ML estimates (not calculations).

Calculations on MgZn7Te2Se6 (P-3, #147) with ML-DFT-r2SCAN yield a static permittivity of 10.7.

Calculations on Se27Ta10Te63 glass with ML-r2SCAN+rVV10 (remark: a learned potential made the glass) yield a Young's modulus of 20.1 GPa.

With ML-r2SCAN+rVV10, we obtain for Ba2CaO3(010) (Fddd, #70) an ionization energy of 3.35 eV.

With ML-r2SCAN with HSE06 band edges, we obtain for a Cd self-interstitial (Cd(i)) in CdCaO2 (Pna21, #33) (growth conditions most conducive to defect formation) (remark: further charges may be stable) a formation energy with Fermi level in mid gap of 0.51 eV.

Calculations on Na2SnO3 (C2/c, #15) with ML-DFT-r2SCAN yield an electronic permittivity by r2SCAN of 3.20.

Calculations on I4/mmm Ba2HfS4(110) on Fd-3m ZnCr2O4(100) with ML-r2SCAN+rVV10 with HSE06 band edges yield a valence offset (film less substrate) of 0.78 eV.

Calculations on Ca2AgSr4Ge3 (P-4m2, #115) with ML-DFT-r2SCAN yield a plasma frequency of 1.62 eV.

Calculations on Y4O4Te3 (P21/c) with an ML model of a calculation of effective masses (r2SCAN on HSE06's structure, without spin-orbit coupling) yield a mean hole mass of 0.34 mₑ.

With ML-r2SCAN+rVV10, we obtain for BL FeOCl (remark: this method failed a lab check) a work of separation of 0.222 J/m².

Calculations on LiAgMnCl6 (P-31c, #163) with ML-r2SCAN+U yield a hole mass of 1.38 m_e.

With ML-DFT-r2SCAN, we obtain for Cd3Hf on top of amorphous silica (remark: a learned potential made the glass; this method failed a lab check) an effective work function of 3.70 eV.

With ML-DFT-r2SCAN, we obtain for ScAg3P2S8 (C2/c) a predicted band gap of 2.09 eV.

Calculations on the (02-21) surface of Ta2RuAl3 (R-3m) with ML-DFT-r2SCAN yield a work function of 4.30 eV.

With ML-r2SCAN+rVV10, we obtain for SrCeP2(10-14) (R-3m, #166) an ionization energy of 4.11 eV.

With ML-r2SCAN+rVV10, we obtain for rhombohedral PdCoO2(01-12) on a tetragonal molybdenum dioxide (100) substrate (remark: this method failed a lab check) a work of separation of 1.37 J/m².

With ML-DFT-r2SCAN, we obtain for Ca9Sn2Mo6O29(01-11) (P-3, #147) an ionization energy of 5.21 eV.

With ML-r2SCAN with HSE06 band edges, we obtain for a substitutional Sb impurity at the Ge site (SbGe) in ZnGeAs2 (I-42d, #122) (growth conditions most conducive to defect formation) (remark: further charges may be stable) a formation energy with Fermi level in mid gap of 0.78 eV.

With ML-DFT-r2SCAN, we obtain for V2Ga4Fe2Co9Ni3Sb8 (C2, #5) a predicted band gap of 0.00 eV.

With ML-r2SCAN+rVV10, we obtain for MgCo2Hg3N3O10 (Aea2, #41) a shear modulus of 16.5 GPa.

Calculations on Cu2PtF6 (C2/c, #15) with ML-r2SCAN+rVV10 yield an energy of formation of -1.49 eV/atom.

Calculations on Y5P4Se (Immm, #71) with ML-DFT-r2SCAN yield a shear modulus of 63 GPa.

Calculations on the interface of In0.3125Al0.6875As0.1875Sb0.8125 with In0.3125Al0.6875As0.5625Sb0.4375, coherently strained to (110)-oriented InAs with ML-HSE06 + SOC (remark: this method failed a lab check) yield a hole barrier from the first layer into the second of 0.27 eV.

Calculations on SrCuPd4In2 (P-6m2, #187) with ML-DFT-r2SCAN yield a bulk modulus of 83 GPa.

With ML-r2SCAN+rVV10, we obtain for K2Sc2HfS6 (C2/m, #12) a mean electron mass of 0.82 m_e.